Estimated by a model fitted to DFT

hexagonal LaZn5(0001)/monoclinic Ta2O5(100) stack by ML-estimated r²SCAN+rVV10 (remark: this method failed a lab check: work of separation) → interfacial work of separation 1.36 J m-2
tetragonal WB(001)/orthorhombic YSi(010) stack by ML-estimated r²SCAN+rVV10 → interfacial work of separation 2.5 J m-2
monoclinic Ni3Sn4(100)/cubic YZn(100) stack by ML-estimated r²SCAN+rVV10 → interfacial work of separation 3.36 J m-2
tetragonal Ba2ZrO4(001)/cubic antiperovskite Ca3PN(100) stack by ML-estimated r²SCAN+rVV10 → interfacial work of separation 0.91 J m-2